crystalline Ta3PtN4–Al2O3 interface; ML-r2SCAN meta-GGA (remark: a learned potential made the glass; this method failed a lab check); effective work function 5.0 eV